Surrogate-model predictions

When a vanadium interstitial next to niobium on the hafnium site in baddeleyite-type HfO$_2$ is calculated with ML-HSE06, the pair binding energy for Nb$_{\mathrm{Hf}}^{-1}$ + vanadium$_{\mathrm{i}}^{-1}$ ⇌ (Nb$_{\mathrm{Hf}}$–vanadium$_{\mathrm{i}}$)$^{-2}$ (positive if bound) is 0.4 eV.